Calculated results with some random noise added

We ran approximate HSE06 on the C(O)–W(Hf) pair in monoclinic hafnium oxide in P2₁/c, No. 14 (remark: some electrons of C_O–W_Hf(-4) may be the host's own; C_O–W_Hf can rearrange into a lower defect) and found that its transition level (-3/-4) below E_c is 0.39 eV.